La$_5$Al$_3$Ti$_3$O$_{18}$ (lanthanum aluminum titanium oxide) in P-1, No. 2 / ML-r2SCAN meta-GGA / hole effective mass m$_p$*: 2.99 mₑ
CuAlO(OH)2 in P21 / ML-r2SCAN meta-GGA / hole effective mass m$_p$*: 6.7 mₑ
C$_{12}$H$_{12}$Ga$_2$P$_2$O$_{10}$ in P-1, No. 2 / ML-r2SCAN+rVV10 / hole effective mass m$_p$*: 8.0 mₑ
Sr12AsP3O16 in Pm / ML-HSE06+SOC / hole effective mass m$_p$*: 2.09 mₑ
TiSrNO$_5$ in P4/mmm, No. 123 / ML-r2SCAN+U / hole effective mass m$_p$*: 2.44 mₑ
TiCrLaCaO$_6$ in Pc, No. 7 / ML-r2SCAN+U / hole effective mass m$_p$*: 6.3 mₑ
ZrNaCs$_2$OCl$_5$ in I4mm, No. 107 / ML-r2SCAN meta-GGA / hole effective mass m$_p$*: 2.82 mₑ
Cu$_2$Fe$_2$Ca$_4$Se$_2$S$_3$O$_3$ in P1, No. 1 / ML-r2SCAN meta-GGA / hole effective mass m$_p$*: 2.91 mₑ
Mg$_4$KSbTe$_3$ in P-3m1, No. 164 / ML-r2SCAN meta-GGA / hole effective mass m$_p$*: 0.75 mₑ
NiIn$_2$MnO$_6$ (nickel indium manganese oxide) in R3, No. 146 / ML-r2SCAN+U / hole effective mass m$_p$*: 2.96 mₑ
Hf$_3$YO$_3$N$_3$ in R-3, No. 148 / ML-r2SCAN meta-GGA / hole effective mass m$_p$*: 1.51 mₑ
Tl$_2$PbZrS$_4$ (thallium lead zirconium sulfide) in C2/c, No. 15 / ML-r2SCAN+rVV10 / hole effective mass m$_p$*: 0.38 mₑ
RbCoNiS$_3$ (rubidium cobalt nickel sulfide) in P2$_1$/m, No. 11 / ML-r2SCAN meta-GGA / hole effective mass m$_p$*: 3.3 mₑ
CdRbKAsCl$_7$ in P2, No. 3 / ML-r2SCAN+rVV10 / hole effective mass m$_p$*: 5.9 mₑ
Ag2Pt3S4 in P21/c / ML-r2SCAN+rVV10 / hole effective mass m$_p$*: 0.87 mₑ
NaAc$_2$FeO$_6$ (sodium actinium iron oxide) in Fm-3m, No. 225 / ML-r2SCAN+U / hole effective mass m$_p$*: 2.70 mₑ